Crystal, Method, Remark, Work of separation [J/m²]
rhombohedral ZrCl2(0001) on an orthorhombic TcP3(100) substrate, ML-r2SCAN+rVV10, this method failed a lab check, 0.27
"cubic MgAl2O4(110) on a fcc Cu(111) substrate, lattice match 4", ML-r2SCAN+rVV10, this method failed a lab check, 1.40
monoclinic LaNbO4(22-1) on a cubic Tl2PtCl6(111) substrate, ML-r2SCAN+rVV10, this method failed a lab check, 0.57
tetragonal MnIr(101) on a cubic NaCl(100) substrate, ML-r2SCAN+rVV10, this method failed a lab check, 0.53
Cmcm NiB(010) on Pm-3m BaSnO3(100), ML-r2SCAN+rVV10, this method failed a lab check, 1.62
"face-centered cubic Au(110) on an orthorhombic CdP2(110) substrate, lattice match 2", ML-r2SCAN+rVV10, this method failed a lab check, 1.46
Fm-3m ZrB12(111) on Fddd InOF(011), ML-r2SCAN+rVV10, this method failed a lab check, 1.85
I4/mmm Ca4As2O(001) on Pm-3m HoRh(111), ML-r2SCAN+rVV10, this method failed a lab check, 1.99
cubic YNiBi(110) on a NaCl-type InTe(111) substrate, ML-r2SCAN+rVV10, this method failed a lab check, 1.50
"Pm-3n V3Sb(100) on Pnma TiSi(110), fit 2", ML-r2SCAN+rVV10, this method failed a lab check, 3.41
cubic BaF2(110) on a chalcopyrite CuInTe2(110) substrate, ML-r2SCAN+rVV10, this method failed a lab check, 0.51
rock-salt NbN(100) on a cubic CdS(110) substrate, ML-r2SCAN+rVV10, this method failed a lab check, 0.95
"bct In(101) on a monoclinic As2Se3(010) substrate, lattice match 2", ML-r2SCAN+rVV10, this method failed a lab check, 0.43
P63/mmc Ru(10-10) on I-42d CuInS2(101), ML-r2SCAN+rVV10, this method failed a lab check, 2.47
SiO2(101) (I-42d) on an orthorhombic Ag2SO4(001) substrate, ML-r2SCAN+rVV10, this method failed a lab check, 1.69
ζ-Fe2N-type V2C(110) on a rhombohedral AlF3(01-12) substrate, ML-r2SCAN+rVV10, this method failed a lab check, 1.13